Estimated by a model fitted to DFT

Task: estimate the estimated r²SCAN result for Re migration by the interstitial mechanism in Ge (space group Fd-3m) (diamond-cubic, charge +1).
Answer: migration barrier 0.93 eV

Task: estimate the ML-estimated HSE06 result for nitrogen incorporated on the oxygen sublattice complexed with lithium incorporated on the hafnium sublattice (N<sub>O</sub>–Li<sub>Hf</sub>) in m-HfO<sub>2</sub>.
Answer: E<sub>bind</sub> for (Li<sub>Hf</sub>-N<sub>O</sub>)′′ from Li<sub>Hf</sub>′ + N<sub>O</sub>′ (isolated defects minus complex) 1.42 eV

Q: What does estimated HSE06 give for tin incorporated on the aluminum sublattice complexed with chlorine incorporated on the oxygen sublattice (Sn<sub>Al</sub>–Cl<sub>O</sub>) in α-Al<sub>2</sub>O<sub>3</sub> (space group R-3c)?
A: The E<sub>bind</sub> for (Cl<sub>O</sub>-Sn<sub>Al</sub>)′′ from Cl<sub>O</sub>′ + Sn<sub>Al</sub>′ (isolated defects minus complex) is 1.06 eV.

Task: estimate the surrogate r²SCAN result for vacancy-assisted diffusion of substitutional boron on ruthenium sites in hcp Ru.
Answer: migration barrier 1.56 eV

Q: What does surrogate HSE06 give for a potassium interstitial defect complexed with a native carbon interstitial (K<sub>i</sub>–C<sub>i</sub>) in 4H-SiC (space group P6<sub>3</sub>mc)?
A: The E<sub>bind</sub> for neutral defects (isolated defects minus complex) is 2 eV.

Task: estimate the estimated HSE06 result for a chlorine interstitial defect complexed with arsenic incorporated on the nitrogen sublattice (Cl<sub>i</sub>–As<sub>N</sub>) in wurtzite AlN.
Answer: E<sub>bind</sub> for (As<sub>N</sub>-Cl<sub>i</sub>)′ from As<sub>N</sub><sup>×</sup> + Cl<sub>i</sub>′ (isolated defects minus complex) 0.35 eV

Task: estimate the estimated HSE06 result for a chlorine interstitial defect complexed with yttrium incorporated on the zirconium sublattice (Cl<sub>i</sub>–Y<sub>Zr</sub>) in baddeleyite (ZrO<sub>2</sub>) (remark: shallow levels aren't counted).
Answer: (-/2-) charge transition level above the VBM 3.77 eV

Task: estimate the estimated HSE06 result for Ag on Hf's site next to Re on Hf's site in HfZrO4 (space group Pc) (an ordered alloy) (remark: shallow levels aren't counted).
Answer: (+/0) charge transition level below the CBM 4.3 eV